| formula | method | interface dipole barrier [eV] |
|---|---|---|
| tetragonal LaSF(001) with an orthorhombic YGe(001) overlayer | ML-r²SCAN+rVV10 | -1.09 |
| rhombohedral MoS₂(0001) with an orthorhombic Ag₂SO₄(011) overlayer | ML-r²SCAN+rVV10 | 0.66 |
| P63/mmc AuSn(10-11) on P-43m Cu3TaS4(100) | ML-r²SCAN+rVV10 | 0.62 |
| hexagonal CdS(10-10) with a rhombohedral Bi₂Se₃(0001) overlayer | ML-r²SCAN+rVV10 | -0.53 |
| cubic DyNiSb(100) with a cubic CuCl(110) overlayer | ML-r²SCAN+rVV10 | 0.83 |
| orthorhombic ScAlO₃(100) with a cubic Cu(100) overlayer | ML-r²SCAN+rVV10 | 0.80 |
| hexagonal CaIn₂P₂(10-10) with a cubic ZnSe(110) overlayer | ML-r²SCAN+rVV10 | 0.73 |
| tetragonal BaTiO₃(100) with a cubic NiAl(110) overlayer | ML-r²SCAN+rVV10 | 0.58 |
| rhombohedral InSe(0001) with a cubic NbN(100) overlayer | ML-r²SCAN+rVV10 | -1.28 |
| orthorhombic InVO₄(112) with a cubic CuI(110) overlayer, coincidence cell 3 | ML-r²SCAN+rVV10 | -0.68 |
| Fm-3m Li2Te(111) on Pnma Ca2Si(011) | ML-r²SCAN+rVV10 | -0.42 |
| orthorhombic Cu₂MgSiSe₄(010) with an orthorhombic CrB(111) overlayer | ML-r²SCAN+rVV10 | 0.51 |
| tetragonal NbBO₄(110) with a cubic NaCl(100) overlayer | ML-r²SCAN+rVV10 | -0.81 |
| cubic ScF₃(110) with a rhombohedral LiPb(10-11) overlayer | ML-r²SCAN+rVV10 | -1.89 |
| cubic Ge(111) with a cubic MgTe₂(100) overlayer | ML-r²SCAN+rVV10 | -0.24 |
| cubic BaTe(100) with a hexagonal Si₃N₄(10-10) overlayer | ML-r²SCAN+rVV10 | 1.52 |
| cubic BaSnO₃(100) with a tetragonal Bi₂MgO₆(110) overlayer | ML-r²SCAN+rVV10 | 1.41 |
| tetragonal GeO₂(101) with a rhombohedral Ge₄As₂Te₇(0001) overlayer | ML-r²SCAN+rVV10 | -0.71 |
| tetragonal Dy₂O₂Te(103) with a cubic CaF₂(110) overlayer | ML-r²SCAN+rVV10 | -1.70 |
| cubic Dy₂O₃(110) with a cubic BaTe(100) overlayer | ML-r²SCAN+rVV10 | 0.91 |
| cubic CaF₂(110) with a tetragonal CdZnTe₂(100) [zincblende (110)] overlayer, coincidence cell 2 | ML-r²SCAN+rVV10 | 1.46 |
| trigonal MgBr₂(0001) with a cubic BaSnO₃(100) overlayer | ML-r²SCAN+rVV10 | 0.56 |
| rhombohedral MgPdF₆(0001) with a tetragonal TeO₂(110) overlayer | ML-r²SCAN+rVV10 | -2.75 |
| cubic BaS(100) with a tetragonal SnO(001) overlayer | ML-r²SCAN+rVV10 | 0.37 |